Estimates, from a fitted model

For each compound: ML-estimated bandgap [eV]; ML-estimated heat of formation [eV/atom]; ML-estimated highest phonon frequency [cm⁻¹]
Cs2Se = 3.26 -1.32 100
RbNiI3 = 1.48 -0.86 210
CSe₄C₃ = 3.30 0.64 1200
Cs9MgSiSb5 = 0.93 -0.58 350
Cr₀.₉Bi₀.₁Ba₂O₅ = 1.78 -2.63 960
CsSe = 2.04 -1.15 210
GaP₀.₈₇Sb₀.₁₃ (space group F-43m, no. 216) = 1.88 -0.46 380
Be₂BaAs₂O₈ = 5.48 -2.43 1000
Ba7S12 = 2.68 -1.83 440
Nb₃Ca₂LiO₁₀ = 3.77 -3.02 900
Nb₂YLaSb₂O₁₃ = 3.51 -2.76 860
Tm₃SbO₆ = 3.50 -3.32 690
SnAlRbSe₄ = 2.29 -0.95 380
Ca₅BaO₆ = 5.85 -3.21 440
BaY2S4 = 2.95 -2.46 330
Cu₂SiO₄ = 2.60 -1.79 950
LiInGeSe₄ = 2.29 -0.71 350
Cu₁.₇₇Tl₀.₂₃ZnSnSe₄ = 1.04 -0.48 230
CuGa₀.₆₉In₀.₃₁S₂ = 2.03 -0.69 370
Ba₃La₂P₄S₁₆ = 3.57 -1.43 580
IrCaBa₃O₆ = 0.86 -2.56 620
Bi₃In₂S₇Cl = 1.54 -0.58 310
PdTa₂O₆ = 2.14 -2.54 880
BiSbSe2O = 0.69 -0.65 430
Bi₂SnSe₄ (space group R-3m, no. 166) = 0.38 -0.38 180
In₂SiTe₃ = 0.71 -0.27 390
CdBaGeSe₄ = 2.55 -1.07 300
SmIn₀.₉Bi₀.₁O₃ (space group Pnma, no. 62) = 3.96 -2.79 630
Na₀.₁₈K₀.₈₂Ag₂PS₄ = 2.91 -0.59 540
Na₀.₂Li₀.₈NO₃ (space group R-3c, no. 167) = 4.27 -1.01 1400
Sr₀.₈Ca₀.₂FeO₂.₅ (space group P2₁/c, no. 14) = 2.03 -2.46 690
Si3Mg3PZrN9 = 4.83 -1.31 1100